| formula | space group | system | theory | remark | result |
|---|---|---|---|---|---|
| La$_{8}$Co$_{3}$Ni$_{2}$ | C2/m, no. 12 | - | ML-DFT-r2SCAN | - | plasma energy 2.27 eV |
| Li$_{2}$ZrBr$_{6}$ | P-31m, no. 162 | neutral Br vacancy (VBr), μ_Br at the Br-rich limit | ML-r2SCAN+rVV10 | - | formation energy 3.41 eV |
| CaMg$_{2}$Bi$_{2}$ (0001) (P-3m1)/PrOBr (001) (P4/nmm) interface | - | - | ML-r2SCAN+rVV10 with HSE06 band edges | 4f levels left out | E$_{v}$(CaMg$_{2}$Bi$_{2}$) - E$_{v}$(PrOBr) 4.76 eV |
| V3Pt on 4H-SiC(000-1) | - | - | ML-DFT-r2SCAN | - | areal energy density of the interface 1.75 J m⁻² |
| Ba$_{2}$Ti$_{7}$O$_{16}$ | R-3, no. 148 | - | ML-HSE06 with spin-orbit coupling | - | predicted band gap 3.94 eV |
| Zn$_{4}$Si$_{2}$Te$_{4}$S | I4$_{1}$/a, no. 88 | native Zn interstitial ($\mathrm{Zn_{i}}$) | ML-DFT-HSE06 | further charges may be stable | ε(+1/0) − E$_{v}$ 1.01 eV |
| amorphous Ti53Ge47 oxide | - | - | ML-r2SCAN with HSE06's shift | a learned potential made the glass; this method failed a lab check | predicted E$_{Tauc}$ 4.39 eV |
| Mn$_{2}$O(PO$_{4}$) | P2$_{1}$/c, no. 14 | (001) facet | ML-DFT-r2SCAN | - | surface energy γ 0.80 J m⁻² |
| a-Ag$_{40}$Se$_{32}$Te$_{28}$ | - | - | ML-r2SCAN with HSE06's shift | a learned potential made the glass; this method failed a lab check | predicted E$_{Tauc}$ 0.65 eV |
| strontium chloride fluoride | P4/nmm, no. 129 | - | ML-r2SCAN+rVV10 | - | enthalpy of formation -3.64 eV atom⁻¹ |
| amorphous Si95La5 oxynitride with 37% N | - | - | ML-DFT-r2SCAN | a learned potential made the glass | static dielectric constant 6.53 |
| Ta$_{6}$S (001) surface | P-1, no. 2 | - | ML-DFT-r2SCAN | - | WF 4.06 eV |
| amorphous Ge19Si12Se50Te19 | - | - | an ML model of a learned potential | - | ρ 4.04 g/cm3 |
| Sc$_{4}$Zn$_{3}$Ga | Pmm2, no. 25 | - | ML-DFT-r2SCAN | - | enthalpy of formation -0.44 eV atom⁻¹ |
| Cd$_{2}$OTe | I-42d, no. 122 | interstitial Cl atom ($\mathrm{Cl_{i}}$) | an ML model of the study of a defect (r2SCAN, against HSE06's band edges) | further charges may be stable | defect formation energy at mid-gap under the most favorable growth conditions 1.15 eV |
| amorphous 80.2SiO$_{2}$-7Al$_{2}$O$_{3}$-12.8SrO (mol%) | - | - | ML-DFT-r2SCAN | a learned potential made the glass | formation energy per atom -3.01 eV atom⁻¹ |
| NaSbO3/LaAlO3 on LaAlO3(001) | - | - | an ML model of a dielectric-dependent hybrid + SOC | this method failed a lab check | E$_{v}$(NaSbO$_{3}$) - E$_{v}$(LaAlO$_{3}$) -0.92 eV |
| ScTiAg$_{4}$ | P4/mmm, no. 123 | - | ML-DFT-r2SCAN | - | predicted band gap 0.00 eV |
| two-layer Sb$_{2}$Se$_{2}$O | - | - | ML-r2SCAN+rVV10 | this method failed a lab check | ideal work of separation 0.327 J m⁻² |
| YCrCoSi2 | P4/nmm | (104) surface | ML-DFT-r2SCAN | - | surface energy γ 1.76 J m⁻² |
| K$_{4}$ZnMnV$_{4}$O$_{14}$ | P4$_{2}$/m, no. 84 | - | ML-HSE06, on the structure from r2SCAN+U | - | optical permittivity ε$_{opt}$ 3.02 |
| a-Ga$_{10}$Si$_{4}$S$_{65}$Se$_{21}$ | - | - | an ML model of a learned potential | - | ρ 2.67 g/cm3 |
| β-Al$_{0.75}$In$_{0.25}$GaO$_{3}$–β-Al$_{1.25}$In$_{0.5}$Ga$_{0.25}$O$_{3}$ heterointerface grown on β-In$_{0.25}$Ga$_{1.75}$O$_{3}$(010) | - | - | an ML model of a dielectric-dependent hybrid + SOC | this method failed a lab check | E$_{c}$(β-Al$_{1.25}$In$_{0.5}$Ga$_{0.25}$O$_{3}$) - E$_{c}$(β-Al$_{0.75}$In$_{0.25}$GaO$_{3}$) -0.06 eV |
| CsRbCl | R3m, no. 160 | - | ML-r2SCAN+rVV10 | - | G 3.60 GPa |
| CsMgAs | C2/m, no. 12 | - | ML-r2SCAN+rVV10 | - | enthalpy of formation -0.78 eV atom⁻¹ |
| K$_{3}$TaPo$_{3}$S | R3m, no. 160 | - | ML-r2SCAN+rVV10 | - | conduction-band effective mass 0.95 m₀ |
| ordered Cs$_{0.125}$Rb$_{0.875}$CaTlBr$_{6}$ | P-1, no. 2 | - | ML-r2SCAN+rVV10 | - | hole effective mass m$_{h}$* 8.4 m₀ |
| a-HfO$_{2}$ covered by crystalline AlTi | - | - | ML-DFT-r2SCAN | a learned potential made the glass; this method failed a lab check | gate electrode EWF 3.72 eV |
| C$_{17}$H$_{15}$BrO$_{2}$ | P2$_{1}$, no. 4 | - | ML-DFT-r2SCAN | - | optical permittivity ε$_{opt}$ 2.97 |
| amorphous Al0.9Ta0.1O1.6 on monolayer WS2 | - | - | ML-r2SCAN with hybrid band edges | a learned potential made the glass; this method failed a lab check | E$_{c}$(Al$_{0.9}$Ta$_{0.1}$O$_{1.6}$) - E$_{c}$(WS$_{2}$) 1.83 eV |
| cobalt monocarbide | P6$_{3}$/mmc, no. 194 | - | ML-DFT-r2SCAN | - | α$_{V}$/3 at 300 K 7.6 ppm/K |
| CuNbO$_{3}$ | Imm2, no. 44 | - | ML-r2SCAN, quasi-harmonic to first order | - | α$_{V}$/3 at 300 K (r2SCAN) 5.7 ppm/K |